# Output of a DFT surrogate for possibly hypothetical materials

ML-r2SCAN meta-GGA run on Ga4Be3Ca3Ge10Te2As14 (space group P-1, no. 2), evaluated at temperature T = 300 K finished: percentage of the inverse lifetime of heat-carrying phonons due to four-phonon collisions = 10.2
ML-r2SCAN meta-GGA run on AlO3H3 (space group R-3, no. 148) finished: E_coh per atom = 4.65 eV/atom
ML-r2SCAN meta-GGA run on AgAl3 (space group P6_3cm, no. 185) finished: cell volume per atom = 16.7 Å3/atom
ML-r2SCAN meta-GGA run on HfZnCu8Ir8Pt (space group P4/mmm) finished: spectral reflectance R(λ) at 550 nm = 61.2 %
ML-r2SCAN meta-GGA run on SnGa2Ba6 (space group Immm, no. 71) finished: energy of formation including the spin-orbit interaction = -0.42 eV/atom
ML-r2SCAN meta-GGA run on Mn3C2S2 (space group C2/m, no. 12) finished: d ln M/d ln V = 0.74
ML-r2SCAN meta-GGA run on TiBaN2 (space group P4/nmm, no. 129) finished: highest longitudinal-optic mode frequency at the Brillouin zone centre = 794 cm⁻¹
ML-r2SCAN meta-GGA run on AgMgSc2 (space group Pmma, no. 51) finished: absorptive part of the interband relative permittivity at 1 eV = 26.5
ML-r²SCAN with HSE06 band edges run on CaTe3O8 (space group C2/c), N on O's site, in the growth that favours it most (remark: further charges may be stable) finished: E_form at the VBM (q = 0) = 4.28 eV
ML-r2SCAN meta-GGA run on amorphous YZrBP alloy (atomic ratio Y:Zr:B:P = 33:27:9:31) (remark: a learned potential made the glass) finished: mean number of nearest neighbours = 10.3
ML-r²SCAN+rVV10 shifted to the HSE06 gap run on AsAuSe2 (space group R3, no. 146) finished: optical absorption edge at 10 μm⁻¹ (direct transitions only) = 2.19 eV
ML-r²SCAN+U shifted to the HSE06 gap run on Cr2CuLaO8 (space group I-4m2, no. 119) finished: real part of the refractive index at 589 nm with the electric field perpendicular to c = 2.86
ML-r2SCAN meta-GGA run on Sc5Cu15AgAu3 (space group P21/m) finished: single-crystal elastic constant C12 = 101 GPa
ML-r2SCAN meta-GGA run on Sr10Al2Zn10In3 (space group R3m) finished: estimated band-gap energy (incl. SOC) = 0.00 eV
ML-r2SCAN meta-GGA run on GdKO2 (space group P6_3/mmc, no. 194), evaluated at temperature T = 300 K finished: cutoff frequency for 90% of the phonon heat transport = 161 cm⁻¹
ML-r2SCAN meta-GGA run on La2CaNi9 (space group R-3m) finished: smallest principal plasma frequency = 2.14 eV